Surrogate-model predictions

| crystal | space group | system | functional | migration barrier [eV] |
|---|---|---|---|---|
| bixbyite Y$_2$O$_3$ | Ia$\bar{3}$, no. 206 | Cl diffusing interstitially, charge state +3 | surrogate r2SCAN | 2 |
| 4H-SiC | P6$_3$mc, no. 186 | Zr diffusing interstitially, charge state +2 | ML-predicted HSE06 | 2.24 |
| AlN | - | vacancy-assisted diffusion of substitutional C on N sites, charge state -2 | surrogate HSE06 | 4.77 |
| GaN | - | W diffusing interstitially, charge state 0 | ML-r2SCAN | 1.67 |
| fluorite-type CoSi$_2$ | Fm$\bar{3}$m, no. 225 | vacancy-assisted diffusion of substitutional Te on Co sites | ML-r2SCAN | 3.05 |
| TiN | - | vacancy-assisted diffusion of substitutional Ba on N sites | ML-estimated r2SCAN | 3.92 |
| zircon-type HfSiO$_4$ | I4$_1$/amd, no. 141 | Br diffusing interstitially, charge state +3 | estimated HSE06 | 1.2 |
| Si | Fd-3m | Cr migration by the vacancy mechanism, diamond-cubic, on Si's site, paired with a vacancy of Si, charge -1 | ML-estimated r2SCAN | 1.42 |